Estimates, from a fitted model

For each compound: ML-estimated band gap E_g [eV]; ML-estimated highest optical phonon frequency [cm^-1]; ML-estimated hardness [GPa]; ML-estimated bulk modulus [GPa]
CsSiAsS4 = 2.81, 570, 0.96, 14.5
Ba3CuN2O = 0.86, 780, 3.03, 54
P3.76As0.24O9 = 6.00, 1400, 5.5, 36.1
EuAgPSe4 = 2.01, 400, 1.53, 33.2
B0.9Br0.1N = 4.91, 1700, 16.6, 87
Zn0.95Ni0.05GeSb2 = 0.52, 240, 3.84, 58
Ba2MgCu2(SO)2 = 2.78, 490, 4.46, 73
SSn4N4 = 1.44, 720, 6.7, 101
W0.94Nb0.06O3 = 2.75, 1000, 7.0, 96
Li0.97Zn0.03NbO3 = 3.86, 850, 6.6, 122
CuIn0.62Zn0.38Se2 = 1.15, 230, 2.19, 59
GaTeRu = 0.73, 290, 4.68, 83
Dy4Al3Fe3O15 = 2.47, 790, 13.3, 179
Eu0.02Ho1.98O3 = 5.46, 610, 8.9, 150
Li2EuGeS2.4Se1.6 = 2.40, 430, 2.29, 42.4
Rb3B6ClS10 = 3.38, 1000, 2.18, 20.9